Rough figures, taken from calculations and perturbed at random.

Property: (1+/2-) transition level above the valence band; system: a complex of Al on the Hf site and N on the O site in HfZrO4 (No. 7, ordered alloy); approximate HSE06 value: 2.75 eV.
The value we adopt for the approximate HSE06 (1+/1-) transition level above the valence band of Ge on Si's site next to P on Si's site in α-quartz SiO2 (P3221) (remark: the host may rearrange around Ge_Si–P_Si(-1)) is 6.0 eV.
Going by approximate HSE06+SOC, the segregation energy ΔE_seg vs. bulk for selenium incorporated in the film on the germanium site surrounded by 2 nickel and 3 germanium atoms (site 2) in sample 3 of germanium contacted with amorphous Ni0.50Ge0.50 should be -1.77 eV.
When a complex of P on the Ge site and an O monovacancy in quartz-type GeO2 is treated with approximate HSE06, the metastable (2+/1+) double donor level below the conduction band is 4.2 eV.
For the (0/1-) acceptor level below the conduction band of a complex of Al on the Y site and an O monovacancy in cubic Y2O3, approximate HSE06 yields about 1.1 eV.
Modelling Sb in place of As or P at the interface of In0.5Al0.5As on InP(001) (1.43×10¹⁴ per cm²) with approximate HSE06, one finds that the ΔE (substituting for P in InP atomic layer 2, relative to the main interface site) is -0.06 eV.
Note on the 2D heterostructure WTe2/WSTe: conduction band offset of the top layer with respect to the bottom layer with approximate r2SCAN+rVV10 with HSE06 band edges is -0.60 eV.
For F on O's site next to a vacancy of O in wurtzite BeO (P63mc), the metastable (2+/1+) double donor level above the valence band at the approximate HSE06 level of theory is about 3.22 eV.
As for Mg on C's site next to Mg on C's site in C (Fd-3m), the metastable (1-/2-) double acceptor level below the conduction band with approximate HSE06 comes out at 5.6 eV.
[approximate r2SCAN] The lowest total energy found for defects 4.93 Å apart minus that of the nearest pair in the -2 charge state for a complex of N on the O site and N on the O site in rhombohedral LaAlO3 is about -0.09 eV.
For the conduction band offset of the film with respect to the substrate for the zircon-type ZrSiO4(100)/rhombohedral Ba2NF(0001) heterojunction, the approximate r2SCAN+rVV10 with HSE06 band edges value is -0.44 eV.
System: a complex of Na on the Zn site and interstitial H in zincite (ZnO) (remark: a level of Na_Zn may be missing); functional: approximate HSE06; complex binding energy (> 0 is attractive) for neutral pair from neutral constituents: 3.26 eV.
Going by approximate r2SCAN+rVV10 with HSE06 band edges, the conduction band offset of the film with respect to the substrate for P4/nmm LaOCl(001) on Fm-3m Li2S(111) should be -1.98 eV.
